# Machine-learning estimates for real and hypothetical materials

compound, method, remark, n-type Schottky barrier height [eV]
film of Ag(110) on LiO(0001), ML-r2SCAN+rVV10 with HSE06 band edges, this method failed a lab check, 3.10
film of CoGa3(100) on Sc2O2S(0001), ML-r2SCAN+rVV10 with HSE06 band edges, this method failed a lab check, 0.96
film of NbTe4(100) on FeS2(100), ML-r2SCAN+rVV10 with HSE06 band edges, this method failed a lab check, 0.65
film of BaAg2(121) on BaSrTi2O6(110) [perovskite (100)], ML-r2SCAN+rVV10 with HSE06 band edges, this method failed a lab check, 0.01
film of Nb2GaC(0001) on PbSe(110), ML-r2SCAN+rVV10 with HSE06 band edges, this method failed a lab check, -0.21
P4/mmm NbIr(100) on Fm-3m CaTe(100), ML-r2SCAN+rVV10 with HSE06 band edges, this method failed a lab check, 0.54
film of HoS(100) on cubic CdS(110), ML-r2SCAN+rVV10 with HSE06 band edges, this method failed a lab check; 4f levels left out, -0.04
film of cubic TaN(100) on CaSc2O4(001), ML-r2SCAN+rVV10 with HSE06 band edges, this method failed a lab check, 0.92
film of YZn(111) on InGaP2(100) [zincblende (110)], ML-r2SCAN+rVV10 with HSE06 band edges, this method failed a lab check, 0.82
film of ZrSi2(001) on Ca2Nb2O7(110), ML-r2SCAN+rVV10 with HSE06 band edges, this method failed a lab check, 0.45
Fm-3m NbN(100) on R-3c Fe2O3(01-12), ML-r2SCAN+rVV10 with HSE06 band edges, this method failed a lab check, 1.07
"film of Ni(100) on BaO(100), coincidence cell 2", ML-r2SCAN+rVV10 with HSE06 band edges, this method failed a lab check, 0.93
film of Ta(100) on CdO(100), ML-r2SCAN+rVV10 with HSE06 band edges, this method failed a lab check, -1.07
film of Nb2GaC(10-10) on cubic ZrO2(111), ML-r2SCAN+rVV10 with HSE06 band edges, this method failed a lab check, 0.90
film of TaN(10-10) (P-62m) on ZnSnO3(11-20), ML-r2SCAN+rVV10 with HSE06 band edges, this method failed a lab check, -0.21
film of PrH2(110) on BAsO4(100), ML-r2SCAN+rVV10 with HSE06 band edges, this method failed a lab check; 4f levels left out, 1.23
film of Zr(10-10) on CaHCl(001), ML-r2SCAN+rVV10 with HSE06 band edges, this method failed a lab check, 0.98
film of MoSi2(110) on GaO2H(100), ML-r2SCAN+rVV10 with HSE06 band edges, this method failed a lab check, 0.79
film of InTe(100) on LaSF(001), ML-r2SCAN+rVV10 with HSE06 band edges, this method failed a lab check, 0.04
film of Ni3N(11-21) on tetragonal PbTiO3(100), ML-r2SCAN+rVV10 with HSE06 band edges, this method failed a lab check, 0.68
film of Al(110) on NaBr(100), ML-r2SCAN+rVV10 with HSE06 band edges, this method failed a lab check, 1.92
Cmcm TiSi2(010) on Pm-3m PbTiO3(110), ML-r2SCAN+rVV10 with HSE06 band edges, this method failed a lab check, 0.22
"film of VP(10-10) on FeAs2(010), coincidence cell 4", ML-r2SCAN+rVV10 with HSE06 band edges, this method failed a lab check, 0.34
film of 1T'-MoTe2(001) on PbS(100), ML-r2SCAN+rVV10 with HSE06 band edges, this method failed a lab check, 0.51
film of SmRh(100) on monoclinic Ga2O3(100), ML-r2SCAN+rVV10 with HSE06 band edges, this method failed a lab check; 4f levels left out, 0.00
film of Cu(110) on AgIn5Se8(001), ML-r2SCAN+rVV10 with HSE06 band edges, this method failed a lab check, 0.12
film of LaTe(100) on HfS2(0001), ML-r2SCAN+rVV10 with HSE06 band edges, this method failed a lab check, 0.22
film of YAg(110) on Sc2O2S(0001), ML-r2SCAN+rVV10 with HSE06 band edges, this method failed a lab check, 0.43
"P6/mmm YGa2(10-11) on F-43m BN(111)B, fit 2", ML-r2SCAN+rVV10 with HSE06 band edges, this method failed a lab check, 3.60
"film of TaSi2(10-10) on LaYO3(100), coincidence cell 2", ML-r2SCAN+rVV10 with HSE06 band edges, this method failed a lab check, 2.31
film of Ti6O(0001) on tetragonal ZrO2(101), ML-r2SCAN+rVV10 with HSE06 band edges, this method failed a lab check, 1.04
film of YCo5(10-10) on Cs2PbCl6(111), ML-r2SCAN+rVV10 with HSE06 band edges, this method failed a lab check, -0.34